Learned estimates of DFT results for materials that may not exist (not first-principles results)

Within ML-DFT-r2SCAN, Al11 Pt1 Sr1 in C2/m, no. 12 is found to have an intraband plasma frequency of 6.06 eV.
Within an ML model of the study of a defect (r²SCAN+rVV10, against HSE06's band edges), O_{i} in Ba1 La1 Ni1 S3 in Cmcm, no. 63 (remark: further charges may be stable) is found to have a mid-gap defect formation energy in the most favourable chemical-potential limit of 1.42 eV.
Within ML-DFT-PBEsol, Cu1 In1 Pt1 Zr1 in F-43m, no. 216 is found to have an electrical resistivity at 300 K of 49 μΩ·cm.
Within ML-r²SCAN, quasi-harmonic to first order, CoSiSb in F-43m is found to have a mean linear thermal expansion coefficient at 300 K from r2SCAN of 11.3 10⁻⁶/K.
Fe1 P1 Sr1 in P4/nmm, no. 129 was studied in ML-DFT-r2SCAN, where its intraband plasma frequency equals 1.67 eV.
Within ML-r²SCAN+rVV10, Sc3 Te6 Y1 in P21/m, no. 11 (T = 300 K) is found to have a κ_lat without phonon-isotope scattering of 1.72 W/m·K.
Within ML-DFT-HSE06, the (121) surface plane of Bi1 O3 Rh1 in P21/m, no. 11 (from the bulk band edges) is found to have a VBM depth below vacuum of 5.64 eV.
Within ML-DFT-r2SCAN, Al1 Na9 S6 in P1, no. 1 is found to have a bulk modulus of 28.6 GPa.
Al0.875Ga0.125As/ZnS0.125Se0.8125Te0.0625 on GaP(001) was studied in ML-HSE06 with spin–orbit coupling (remark: this method failed a lab check), where its conduction band offset E_c(ZnS0.125Se0.8125Te0.0625) − E_c(Al0.875Ga0.125As) equals 0.19 eV.
amorphous 45.1ZrO2·22Al2O3·32.9TiO2 was studied in ML-r²SCAN+rVV10 (remark: a learned potential made the glass), where its per-atom formation energy equals -3.41 eV/atom.
Mg2InSbTe2 in R3m was studied in ML-r²SCAN+rVV10, where its bulk modulus equals 40.1 GPa.
Within ML-DFT-r2SCAN, AlCdBi4NO7 in P-1 (temperature: 300) is found to have a r2SCAN-BTE orientationally averaged lattice thermal conductivity at 300 K in the isotopically pure limit of 1.53 W/m·K.
Within ML-r²SCAN+rVV10, the (331) surface of CuRuGaSb in F-43m is found to have a γ_surf of 0.72 J/m².
PtIn2 on CdZnTe2(001) was studied in ML-DFT-r2SCAN, where its interface energy E_int equals 0.73 J/m².
amorphous 21.2Al2O3·37.6TiO2·33.9GeO2·7.3SiO2 was studied in ML-r²SCAN+rVV10 (remark: a learned potential made the glass), where its per-atom formation energy equals -2.76 eV/atom.
a CaSn0.25Ti0.75O3/KTaO3 heterostructure, pseudomorphic on KNbO3(001) was studied in an ML model of a dielectric-dependent hybrid with spin–orbit coupling (remark: this method failed a lab check), where its conduction band offset E_c(KTaO3) − E_c(CaSn0.25Ti0.75O3) equals -0.24 eV.
Within ML-r²SCAN with hybrid band edges, the a-Sm0.7Al0.3O1.5/GaAs heterojunction (remark: a learned potential made the glass; this method failed a lab check; 4f levels left out) is found to have a CBO (Sm0.7Al0.3O1.5 relative to GaAs) of 1.96 eV.
Within ML-DFT-HSE06, Au1 Ca1 Se1 in P42/mmc, no. 131 is found to have an estimated band gap of 0.00 eV.
Within ML-r²SCAN+rVV10 with HSE06 band edges, a hexagonal CdSe(10-10)/Bi2Te2S(0001) stack is found to have a valence band offset E_v(CdSe) − E_v(Bi2Te2S) of -0.34 eV.
Cs2 Fr1 Nb1 Te4 in I-42m, no. 121 was studied in ML-r²SCAN+rVV10, where its effective mass of electrons equals 0.94 mₑ.
Within ML-r²SCAN+rVV10 with HSE06 band edges, 1L GeS in contact with Sn(101) (remark: this method failed a lab check) is found to have an electron injection barrier of 1.02 eV.
Al4 Bi2 Co3 Te12 in I-42m, no. 121 was studied in ML-r²SCAN+rVV10, where its effective hole mass equals 1.51 mₑ.
Ba4Ca2LaAgZr8O24 in P1 was studied in ML-DFT-r2SCAN, where its E_f equals -3.48 eV/atom.
The (10-1) surface of TiTa2Nb in P2 was studied in ML-RPBE, where its E_ad of H using RPBE equals -0.85 eV.